Estimates for ideal, clean interfaces

Formula, Functional, Remark, Work of separation [J/m2]
P-3m1 Co2AlSi2(0001) on Im-3m Li(110), ML-estimated r²SCAN+rVV10, -, 2.51
P42/mnm TaO2(100) on P41212 TeO2(110), ML-estimated r²SCAN+rVV10, this method failed a lab check: work of separation, 1.2
cubic Na2Se(110) with a cubic Cu(100) overlayer, ML-estimated r²SCAN+rVV10, this method failed a lab check: work of separation, 0.93
hexagonal LaSeF(10-10) with a cubic PrMg(100) overlayer, ML-estimated r²SCAN+rVV10, this method failed a lab check: work of separation, 1.34
rhombohedral TeO3(0001) with a hexagonal Nb2GaC(0001) overlayer, ML-estimated r²SCAN+rVV10, this method failed a lab check: work of separation, 7.02
Fd-3m HfMo2(100) on Fm-3m Ca(100), ML-estimated r²SCAN+rVV10, -, 2.61
P4/mbm V3B2(110) on Fm-3m Li3Sb(111), ML-estimated r²SCAN+rVV10, this method failed a lab check: work of separation, 1.85
I4/mmm In(110) on Pmn21 Cu2HgSiSe4(010), ML-estimated r²SCAN+rVV10, this method failed a lab check: work of separation, 0.41
P42/mnm MoO2(100) on Pm-3m HoTl(110), ML-estimated r²SCAN+rVV10, -, 2.47
cubic HfIr3(111) with a tetragonal Mo5Si3(101) overlayer, ML-estimated r²SCAN+rVV10, -, 5.17
cubic Ta(110) with a tetragonal Ti5Se4(110) overlayer, ML-estimated r²SCAN+rVV10, -, 2.39
tetragonal Ba2CaWO6(112) with a rhombohedral BaTiO3(11-20) overlayer, ML-estimated r²SCAN+rVV10, -, 2.51
tetragonal Nb5Ge3(110) with a cubic HoMg(100) overlayer, ML-estimated r²SCAN+rVV10, -, 3.17
P4/mmm MnGa(001) on Fm-3m ZrO2(110), ML-estimated r²SCAN+rVV10, this method failed a lab check: work of separation, 1.73
monoclinic TaON(100) with a tetragonal AgYTe2(001) overlayer, ML-estimated r²SCAN+rVV10, -, 1.09
orthorhombic MoP2(010) with a cubic FeRh(100) overlayer, ML-estimated r²SCAN+rVV10, -, 3.4
Cmmm Ta5B6(010) on P-6m2 MoP(0001), ML-estimated r²SCAN+rVV10, -, 6.57
hexagonal PdTe(10-10) with a hexagonal WN(10-10) overlayer, ML-estimated r²SCAN+rVV10, -, 0.57
cubic Nb3Ge(100) with a cubic V3Sn(100) overlayer, ML-estimated r²SCAN+rVV10, -, 4.69
tetragonal Rb2CaH4(001) with a cubic Nb(110) overlayer, ML-estimated r²SCAN+rVV10, this method failed a lab check: work of separation, 0.45
film of Pb(111) on ScN(001), ML-estimated r²SCAN+rVV10, this method failed its lab check, 0.62
Im-3m Cs(110) on C2/c Pd5B2(100), ML-estimated r²SCAN+rVV10, -, 1.28
SnSe(100) [Pnma] with a cubic ScSb(100) overlayer, ML-estimated r²SCAN+rVV10, this method failed a lab check: work of separation, 0.43
orthorhombic GdAlO3(100) with an orthorhombic GeAsSe(001) overlayer, ML-estimated r²SCAN+rVV10, -, 0.31
tetragonal Cu2CdGeSe4(103) with a cubic Au(110) overlayer, ML-estimated r²SCAN+rVV10, this method failed a lab check: work of separation, 1.05
cubic BeTe(100) with an orthorhombic ZrPtGe(001) overlayer, ML-estimated r²SCAN+rVV10, this method failed a lab check: work of separation, 1.56
P63/mmc Pm(0001) on Im-3m W(110), ML-estimated r²SCAN+rVV10, -, 3.41
Fm-3m Ir(111) on Fm-3m YSe(100), ML-estimated r²SCAN+rVV10, -, 3
trigonal BaMg2As2(10-11) with a rhombohedral Sr3P2O8(01-12) overlayer, ML-estimated r²SCAN+rVV10, -, 0.81
cubic Nb3Ge(100) with a cubic HfMo2(110) overlayer, ML-estimated r²SCAN+rVV10, -, 4.78
cubic MgSe(100) with a hexagonal Ti2AlC(0001) overlayer, ML-estimated r²SCAN+rVV10, this method failed a lab check: work of separation, 2.13
orthorhombic Sr3SiO(100) with an orthorhombic Ru2Si(010) overlayer, ML-estimated r²SCAN+rVV10, this method failed a lab check: work of separation, 1.59